Ga2Co2Mg in R-3m, (10-17) face; an ML model of the study of adsorption in HSE06+D4 (starting from r²SCAN's structures); adsorption energy of OH by HSE06+D4 -1.1 eV
V2Ru in Fd-3m, (1 1 0) face; ML-r²SCAN; adsorption energy of C by r2SCAN 0.6 eV
Ta3Te2 in I4/mmm, (0 0 1) face; ML-RPBE; adsorption energy of N by RPBE 1.6 eV
Ti6Cu8Sb3 in I-43d, (1 1 0) face; an ML model of the study of adsorption in HSE06 (starting from r²SCAN's structures); adsorption energy of S by HSE06 -3.2 eV
MnCo7 in Fm-3m, (1 1 1) face; an ML model of the study of adsorption in HSE06+D4 (starting from r²SCAN+rVV10's structures); adsorption energy of S by HSE06+D4 -2.4 eV
CdSc2TiN4 in Pmn21, (110) surface; an ML model of the study of adsorption in HSE06 (starting from r²SCAN's structures); adsorption energy of O by HSE06 1.1 eV
CaCo2Ge2 in C2/m, (7 1 0) face; ML-RPBE; adsorption energy of OH by RPBE -0.9 eV
VCo2Mg in Fm-3m, (311) surface; an ML model of the study of adsorption in HSE06+D4 (starting from r²SCAN+rVV10's structures); adsorption energy of H by HSE06+D4 -1.1 eV
Na6Al4Cu4NiSn6 in P1, (1 0 0) face; ML-RPBE; adsorption energy of S by RPBE -1.5 eV
Y4AuZn2Al in R-3m, (10-14) face; ML-r²SCAN; adsorption energy of O by r2SCAN -3.0 eV
Mo2GaB in P63/mmc, (20-21) surface; an ML model of the study of adsorption in HSE06+D4 (starting from r²SCAN's structures); adsorption energy of H by HSE06+D4 -0.9 eV
dolomite-type BaSn(BO3)2, (0001) face; an ML model of the study of adsorption in HSE06+D4 (starting from r²SCAN's structures); adsorption energy of H by HSE06+D4 1.3 eV
Y6Zr3Zn5Sb8Ru2 in Cm, (0 1 0) face; ML-RPBE; adsorption energy of H by RPBE -0.7 eV
HgLu2Te4 in I-4, (0 0 1) face; an ML model of the study of adsorption in HSE06+D4 (starting from r²SCAN+rVV10's structures); adsorption energy of O by HSE06+D4 0.4 eV
Mg2NiPd in P4/mmm, (1 1 2) face; ML-r²SCAN; adsorption energy of H by r2SCAN -0.8 eV
MnS in P-3m1, (0001) surface; ML-RPBE; adsorption energy of H by RPBE 1.3 eV
SrAl2Te2S2 in Cccm, (0 1 1) face; an ML model of the study of adsorption in HSE06+D4 (starting from r²SCAN+rVV10's structures); adsorption energy of O by HSE06+D4 0.7 eV
Y2TiN2 in P63/mmc, (0001) face; ML-RPBE; adsorption energy of OH by RPBE -2.7 eV
KRh2Sb2 in P4/nmm, (0 0 1) face; ML-RPBE; adsorption energy of O by RPBE 0.6 eV
La8Zn2In in C2/m, (101) surface; an ML model of the study of adsorption in HSE06 (starting from r²SCAN's structures); adsorption energy of H by HSE06 -1.0 eV
CaSiO3 in Pnma, (120) surface; ML-RPBE; adsorption energy of O by RPBE 2.5 eV
ruthenium(IV) oxide in Pa-3, (1 1 1) face; an ML model of the study of adsorption in HSE06 (starting from r²SCAN+rVV10's structures); adsorption energy of S by HSE06 0.1 eV
Co2IrN in P-6m2, (10-10) face; ML-RPBE; adsorption energy of OOH by RPBE 3.3 eV
GdPaO4 in P42/n, (1 1 1) face; ML-RPBE; adsorption energy of N by RPBE 2.3 eV
SrLa2B2O7 in I4/mmm, (0 0 1) face; ML-RPBE; adsorption energy of Cl by RPBE 0.4 eV
La2C2Se in C2/c, (101) surface; ML-RPBE; adsorption energy of OH by RPBE -1.4 eV
Zr3Se in P42/n, (110) surface; an ML model of the study of adsorption in HSE06 (starting from r²SCAN's structures); adsorption energy of H by HSE06 -1.1 eV
Nb2Si in I4/mcm, (1 1 2) face; ML-r²SCAN; adsorption energy of H by r2SCAN -1.2 eV
RhAs2 in Pnnm, (101) surface; ML-RPBE; adsorption energy of COOH by RPBE -0.3 eV
Ti4GaC3 in P63/mmc, (10-10) surface; ML-RPBE; adsorption energy of H by RPBE -0.5 eV
Ba6PtAu5 in Cmmm, (1 0 0) face; ML-RPBE; adsorption energy of CO by RPBE -0.6 eV
Hf6Nb7Ge8S3 in Cmmm, (0 1 0) face; ML-r²SCAN; adsorption energy of H by r2SCAN -0.1 eV